Approximate values from a learned model for materials that may not exist.

## ZnSiPa2O8 (space group C2/c)
ML-HSE06, of the electrons alone, at long wavelengths results
optical birefringence: 0.078

## tetragonal Cr2PdSe4 (space group I4/mmm, No. 139)
ML-r²SCAN results
smallest intraband plasma frequency: 2.13 eV

## trigonal Ra7ZnNi16F48 (space group P3, No. 143)
ML-HSE06 results
density ρ: 5.80 g/cm³

## EuBe2As2 (space group I4/mmm)
ML-r²SCAN results
density ρ: 5.97 g/cm³

## triclinic Zn3Bi4As2OsAu3 (space group P-1, No. 2)
ML-r2SCAN+rVV10 results
bulk modulus of elasticity: 74 GPa

## GaSb/In0.75Al0.25As heterojunction (substrate: InAs(110))
ML-HSE06 with spin–orbit coupling results
estimated energy gap of In0.75Al0.25As: 0.640 eV

## orthorhombic K4TmZrGaSe7 (space group Pnma, No. 62)
ML-r2SCAN+rVV10 results
remark: 4f levels left out
estimated direct gap Eg,dir with spin-orbit coupling included: 1.71 eV

## monoclinic I7H13F3CoN2 (space group Cc, No. 9)
ML-r2SCAN with spin–orbit coupling results
SOC-induced conduction-band spin splitting: 2.2 meV

## H11S27Sc62 glass (ρ = 2.574 g/cm³)
ML-r2SCAN+rVV10 results
remark: a learned potential made the glass; the potential biases the coordination
average number of nearest neighbors per atom: 7.0

## hexagonal Mg6CdIn (space group P-6m2, No. 187)
ML-r²SCAN results
smallest intraband plasma frequency: 5.69 eV

## Ti3NbS6 (space group R-3)
ML-r²SCAN results
total DOS at the Fermi energy: 0.471 per eV per atom

## Ca3HgV2O9 (space group P-3m1)
ML-r²SCAN results
estimated smallest direct gap: 1.87 eV

## monoclinic Ni4GeSe5 (space group C2/m, No. 12)
ML-r²SCAN results
absorptive part of the interband relative permittivity at 1.25 eV: 27.9

## GdFe3(AlO3)4 (space group R32)
ML-r2SCAN+U and HSE06 results
largest longitudinal piezoelectric stress constant: 0.73 C m⁻²

## hexagonal Ca3Ir (space group P6_3cm, No. 185)
ML-r²SCAN results
absorptive part of the interband relative permittivity at 1.25 eV: 21.6

## Fe7Mo3PW3 (space group Pmmm)
ML-r²SCAN results
hyperbolic bandwidth: 0.000 eV